Values estimated by a neural network for known or invented materials (not first-principles results)

[ML-DD-RSH-CAM] ordered GaSb0.75As0.25 in C2, monoclinic, V_Ga (remark: further charges may be stable): transition level above valence band (0/-1) = 0.04 eV